# Surrogate-model predictions for known or invented materials (not calculations)

NaLaO₂ (space group R-3c); ML-r2SCAN+SOC; spin-splitting strength α in the conduction band 0.000 eV Å
Na₂LaYSe₄ (space group P2/m); ML-r2SCAN+SOC; spin-splitting strength α in the conduction band 0.000 eV Å
Rb2H2Te (space group C2/c); ML-r2SCAN+SOC; spin-splitting strength α in the conduction band 0.000 eV Å
FrAuI₆ (space group P-1); ML-r2SCAN+SOC; spin-splitting strength α in the conduction band 0.000 eV Å
Ba2ScO3Cl (space group P4/nmm); ML-r2SCAN+SOC; spin-splitting strength α in the conduction band 0.000 eV Å
K₃HI₂ (space group P-3m1); ML-r2SCAN+SOC; spin-splitting strength α in the conduction band 0.000 eV Å
Cs₂LaMo₆O₃Br₁₅ (space group P-31c); ML-r2SCAN+SOC; spin-splitting strength α in the conduction band 0.000 eV Å
CsK₃Sr₂Hf₂S₈ (space group P4/n); ML-r2SCAN+SOC; spin-splitting strength α in the conduction band 0.000 eV Å
BaC₂O₂N₂ (space group R-3c); ML-r2SCAN+SOC; spin-splitting strength α in the conduction band 0.000 eV Å
SrGe₄SbTe₂AtO₆ (space group Cmcm); ML-r2SCAN+SOC; spin-splitting strength α in the conduction band 0.000 eV Å
BaCaCr2O8 (space group R-3); ML-r2SCAN+SOC; spin-splitting strength α in the conduction band 0.000 eV Å
PbTiSe₄ (space group I4₁md); ML-r2SCAN+SOC; spin-splitting strength α in the conduction band 0.286 eV Å
Tl₆I₅Br (space group P-1); ML-r2SCAN+SOC; spin-splitting strength α in the conduction band 0.000 eV Å
Ba₄HfN₄ (space group P-1); ML-r2SCAN+SOC; spin-splitting strength α in the conduction band 0.000 eV Å
Mn3Tl4GeCl12 (space group C2/c); ML-r2SCAN+SOC; spin-splitting strength α in the conduction band 0.000 eV Å
BiBrCl₂ (space group Cm); ML-r2SCAN+SOC; spin-splitting strength α in the conduction band 0.376 eV Å
Ba₁₂Bi₃SbAs₄ (space group C2/m); ML-r2SCAN+SOC; spin-splitting strength α in the conduction band 0.000 eV Å
Cs₂SrLi₂Tm₂Hf₂Se₁₀ (space group C2/c); ML-r2SCAN+SOC; spin-splitting strength α in the conduction band 0.000 eV Å
RbCu3Se2 (space group C2/m); ML-r2SCAN+SOC; spin-splitting strength α in the conduction band 0.000 eV Å
CaRb4I6 (space group P4/mnc); ML-r2SCAN+SOC; spin-splitting strength α in the conduction band 0.000 eV Å
BaAu₂GeSe₂S₂ (space group C2); ML-r2SCAN+SOC; spin-splitting strength α in the conduction band 0.223 eV Å
K₂Ba₂US₆ (space group C2/m); ML-r2SCAN+SOC; spin-splitting strength α in the conduction band 0.000 eV Å
AcBrCl₂ (space group P2₁/m); ML-r2SCAN+SOC; spin-splitting strength α in the conduction band 0.000 eV Å
BaLiI₃ (space group C2/m); ML-r2SCAN+SOC; spin-splitting strength α in the conduction band 0.000 eV Å